| Compound | Symmetry | Case | Theory | Remark | Result |
|---|---|---|---|---|---|
| 1L MoSSe (Se side down)/MoSi2(110) | - | - | ML-r²SCAN+rVV10 | - | unrelaxed work of separation 0.77 J/m² |
| yttrium nickel arsenide YNi2As2 | No. 129 | (112) surface | ML-r²SCAN | - | work function 4.20 eV |
| Cu | Fm-3m | dilute W solute | ML-r²SCAN | - | heat of solution from its element 2.58 eV |
| praseodymium tungsten oxide Pr2WO6 | No. 13 | - | ML-r²SCAN | 4f levels left out | predicted band gap 3.68 eV |
| GdTaO4(001) [P2/c] covered by TiO2(101) [I41/amd] | - | - | ML-r²SCAN+rVV10 with HSE06 band edges | 4f levels left out | valence offset (film less substrate) 0.25 eV |
| TlSnF3 | Cm | - | ML-r²SCAN and r²SCAN+rVV10 | - | static permittivity 17.0 |
| Ni3B deposited on AlSb(001) | - | - | ML-r²SCAN | - | interface energy 0.70 J/m² |
| ScIn3 deposited on diamond(111) | - | - | ML-r²SCAN | - | interface energy 2.98 J/m² |
| Ti4O | P-1 | (100) surface | ML-r²SCAN | - | adsorption energy of Cl by r2SCAN -3.18 eV |
| thorium scandium nitride Th3ScN | No. 221 | - | ML-r²SCAN | - | predicted band gap 0.00 eV |
| film of Y3Ge5(010) [Fdd2] on Ba4As2O(001) [I4/mmm] | - | - | ML-r²SCAN+rVV10 with HSE06 band edges | this method failed a lab check | electron barrier 0.33 eV |
| non-crystalline Ge28Sb21Te51 | - | - | ML-r²SCAN with HSE06's shift | a learned potential made the glass; this method failed a lab check | predicted Tauc gap 0.48 eV |